Surrogate-model predictions

ML-estimated hybrid DFT (HSE06) gives the Ni_i–Sr_Al center in wurtzite aluminum nitride a pair binding energy (Sr_Al[-1] + Ni_i[+2] → (Sr_Al–Ni_i)[+1], positive = bound) of 1.76 eV. ML-estimated hybrid DFT (HSE06) predicts that In on Ga's site next to Mn on Ga's site in β-Ga2O3 (C2/m) has a pair binding energy (Fermi level in the middle of the gap, positive = bound) of 0.04 eV. ML-predicted hybrid DFT (HSE06) predicts that the Se_N–Ge_Ga center in wurtzite gallium(III) nitride has a pair binding energy (neutral pair from neutral constituents, positive = bound) of -0.7 eV. ML-predicted hybrid DFT (HSE06) gives the Br_O–Ag_Hf center in ferroelectric orthorhombic hafnium dioxide a pair binding energy (Ag_Hf[-1] + Br_O[+1] → (Ag_Hf–Br_O)[0], positive = bound) of 1.71 eV. ML-predicted hybrid DFT (HSE06) predicts that Ga on Si's site next to interstitial H in α-quartz SiO2 (P3221) has a pair binding energy (Ga_Si[-1] + H_i[-1] → (Ga_Si–H_i)[-2], positive = bound) of -0.81 eV. ML-predicted hybrid DFT (HSE06) predicts that Sb on Si's site next to interstitial Co in diamond cubic Si (Fd-3m) has a pair binding energy (Sb_Si[+1] + Co_i[+1] → (Sb_Si–Co_i)[+2], positive = bound) of -0.46 eV. ML-estimated hybrid DFT (HSE06) predicts that the Co_i–V_Si center in zinc-blende SiGe (F-43m, #216) (an ordered alloy) has a pair binding energy (V_Si[-2] + Co_i[0] → (V_Si–Co_i)[-2], positive = bound) of 1.86 eV. ML-hybrid DFT (HSE06) predicts that the W_Zr–Mg_Zr center in monoclinic zirconium oxide (P21/c, #14) has a pair binding energy (Fermi level at the host's own trapped hole's level, positive = bound) of -0.22 eV.